Machine-learning estimates for real and hypothetical materials:

| Compound | Space group | Functional | DOS at the Fermi level (SOC included) [per eV per atom] |
|---|---|---|---|
| Al4Pt4Ca3 | I-43m | ML-r2SCAN meta-GGA | 0.42 |
| RhPd9Ga11Mn6 | P-6c2 | ML-r2SCAN meta-GGA | 0.35 |
| Ir4Si5 | P21/m | ML-r2SCAN meta-GGA | 0.15 |
| Hf3SnC | Cmcm | ML-r2SCAN meta-GGA | 0.44 |